A fitted model's guesses for known or invented materials.

ML-r2SCAN meta-GGA run on ZrZn in Pm-3m finished: lightness in the CIE L*a*b* color space = 79.8
ML-r2SCAN meta-GGA run on monoclinic In4AgGe3W7 in C2/c finished: lightness in the CIE L*a*b* color space = 78.0